## Ba8PtSi2O14 in C2
ML-HSE results
estimated band gap: 3.60 eV

## Mn3Fe2 intermetallic in R-3m, diffusion of interstitial Mn, path: the easiest
ML-r2SCAN on a learned potential's paths results
migration barrier Em: 0.51 eV

## GaSb(110) [F-43m]/Al4C3(0001) [R-3m]
ML-r2SCAN+rVV10 with HSE06 band edges results
VBM of GaSb relative to Al4C3: 0.63 eV

## RbSmSe2(0001) [R-3m]/TlBiTe2(10-14) [R-3m]
ML-r2SCAN+rVV10 with HSE06 band edges results
remark: 4f levels left out
VBM of RbSmSe2 relative to TlBiTe2: 0.68 eV

## BaSi2O2N2 in Pbcn, B-for-Si substitution
ML-r2SCAN with HSE06 band edges results
remark: further charges may be stable
E(1-/0) - E_VBM: 1.59 eV

## CsFe4Se4 (cesium iron selenide) in Amm2, (0 1 0) surface, from the bulk band edges
ML-HSE results
valence band maximum below the vacuum level: 4.63 eV

## NaLiMg2Ga4S9 in R-3
ML-r²SCAN results
estimated band gap: 2.73 eV

## Ir2Mn intermetallic in Pnma, (1 0 0) surface
ML-r²SCAN results
γ_surf: 2.54 J m⁻²